Approximate values from a learned model for materials that may not exist (not calculations).

According to ML-r2SCAN+U, Mg₂U₄FeO₅F₁₃ in Pc, no. 7 has an energy of the lowest non-ferromagnetic order relative to the ferromagnetic state of -5 meV per magnetic atom. At the ML-r2SCAN level, InFeAl2 in Fm-3m shows an energy of the lowest non-ferromagnetic order relative to the ferromagnetic state of -55 meV per magnetic atom. According to ML-r2SCAN+U, Mg₃MnFe₈O₁₆ in R3m, no. 160 has an energy of the lowest non-ferromagnetic order relative to the ferromagnetic state of -83 meV per magnetic atom. At the ML-HSE06 level, NiS₂O₇ in P2₁/c, no. 14 shows an energy of the lowest non-ferromagnetic order relative to the ferromagnetic state of -2 meV per magnetic atom.